Rough figures, taken from calculations and perturbed at random

approximate HSE06 predicts that a defect pair of a Mg-for-Hf substitution and a N-for-O substitution in monoclinic hafnium dioxide (P2$_{1}$/c, #14) has a pair binding energy for neutral pair from neutral constituents (> 0 is attractive) of 2.4 eV.

approximate HSE06 gives In on Ga's site next to Li on Ga's site in wurtzite GaN (P63mc) a pair binding energy for In$_{\mathrm{Ga}}^{×}$ + Li$_{\mathrm{Ga}}^{•}$ → (In$_{\mathrm{Ga}}$–Li$_{\mathrm{Ga}}$)$^{•}$ (> 0 is attractive) of -0.1 eV.

approximate HSE06 predicts that a defect pair of a N-for-O substitution and a N-for-O substitution in InGaZnO$_{4}$ (indium gallium zinc oxide) (P2/m, #10) (ordered arrangement of the alloy atoms) (remark: the host may rearrange around N_O(+2)) has a pair binding energy for N$_{\mathrm{O}}^{×}$ + N$_{\mathrm{O}}^{••}$ → (N$_{\mathrm{O}}$–N$_{\mathrm{O}}$)$^{••}$ (> 0 is attractive) of 2.63 eV.

approximate HSE06 gives a defect pair of a C-for-N substitution and an Y-for-Al substitution in AlN (aluminium nitride) a pair binding energy for C$_{\mathrm{N}}^{×}$ + Y$_{\mathrm{Al}}^{×}$ → (C$_{\mathrm{N}}$–Y$_{\mathrm{Al}}$)$^{×}$ (> 0 is attractive) of 0.13 eV.